{"formula": "Mo2N on β-Ga2O3(100)", "xc": "ML-r2SCAN with HSE06 band edges", "remark": "this method failed a lab check", "ΦBn [eV]": 0.5}
{"formula": "(100)-oriented BaS3 surface", "sg": "P-421m", "case": "from the bulk band edges", "xc": "ML-r2SCAN+rVV10", "E_vac − E_VBM [eV]": 5.6}